Estimates, from a fitted model

# ML-estimated highest phonon frequency [cm^-1]; ML-estimated bulk modulus [GPa]; ML-estimated heat of formation [eV/atom]
Ca$_4$As$_3$O$_{10}$ (I4/mmm, no. 139): 853 72 -2.51
Sn$_{0.8}$Al$_{0.2}$B$_2$Fe$_2$: 784 168 -0.21
La5Al3O12: 818 123 -3.72
CoTbF6: 633 30.4 -3.22
PrVS$_4$: 470 55 -1.45
AuIS$_2$ (P2$_1$/c, no. 14): 421 25.0 0.02
NaPO$_2$: 1038 35.8 -2.23
benitoite-type BaTi(GeO$_3$)$_3$: 937 100 -2.45